Surrogate-model predictions

According to surrogate HSE06 hybrid DFT, Si on Ti's site next to interstitial vanadium (V, which isn't a vacancy) in rutile TiO2 (P42/mnm) has a pairing energy (Fermi level at the host's own trapped hole's level, positive means attraction) of 0.41 eV.
According to surrogate HSE06, one Mn atom in an interstitial position paired with N at a site normally held by O at nearest-neighbour distance in monoclinic HfO2 has a stabilization energy of the pair in N_O(+2) + Mn_i(+4) → N_O–Mn_i(+6) of -0.8 eV.
At the ML-hybrid DFT (HSE06) level, a defect pair of a Nb substitutional on Zn and vanadium in an interstitial position in wurtzite zinc(II) oxide (P6_3mc) shows a binding energy (positive if they attract) (Nb_Zn(+3) + vanadium_i(+2) → Nb_Zn–vanadium_i(+5)) of -2.08 eV.
At the ML-HSE06 level, an extra O atom between lattice sites paired with Se occupying one Si site at nearest-neighbour distance in 4H-SiC shows an energy lowering upon pairing, Se_Si(+2) + O_i(0) → Se_Si–O_i(+2) of 0.33 eV.
At the estimated HSE06 level, interstitial Be paired with an extra, interstitial Cu atom in β-Ga2O3 shows a binding energy (positive if they attract) (Be_i(+2) + Cu_i(+1) → Be_i–Cu_i(+3)) of -0.44 eV.
According to ML-predicted HSE06, the P_O-Si_Hf pair in Hf0.5Zr0.5O2 in hafnia's polar orthorhombic form, with Hf and Zr in alternate (001) planes has a complex binding energy with E_F at the host's own trapped hole's level of 2.31 eV.
According to ML-HSE06, Ca substituting for Ge paired with interstitial H in rutile GeO2 has a binding energy (attraction positive) for Ca_Ge(-2) + H_i(+1) → Ca_Ge–H_i(-1) of 1.35 eV.
At the ML-estimated HSE06 level, the Na-on-Al substitution next to C at a site normally held by Al in alpha-Al2O3 (R-3c) shows a pair binding energy at total charge +1 of 1.69 eV.
According to ML-HSE06, interstitial Ga next to interstitial K in hexagonal GaN has an energy gain upon Ga_i(+3) + K_i(+1) → Ga_i–K_i(+4) of -1.03 eV.
According to ML-predicted HSE06, F on the Te site paired with Ti on the Zn site in zinc-blende ZnTe has a binding energy of the pair in charge state +3 of -0.4 eV.
At the estimated HSE06 level, the C_O-V_Zr complex in monoclinic ZrO2 (P21/c) shows a binding energy of the complex formed via C_O(+2) + v_Zr(-4) → C_O–v_Zr(-2) of 3.85 eV.
At the estimated HSE06 level, the Sr_Si substitutional defect with a vacancy on the O sublattice as its nearest neighbour in alpha-quartz SiO2 (P3221) shows an energy gain upon Sr_Si(0) + v_O(0) → Sr_Si–v_O(0) of 5.84 eV.
At the ML-estimated HSE06 level, a single Zr atom replacing Si directly beside the Nb-on-Si substitution in β-Si3N4 shows a reaction energy gain for Nb_Si(-1) + Zr_Si(0) → Nb_Si–Zr_Si(-1) of 0.75 eV.
At the ML-HSE06 level, a complex of a Mg_Ge substitution and a F atom at an interstitial site in α-Ge shows a binding energy at E_F = the valence band's top of 1.31 eV.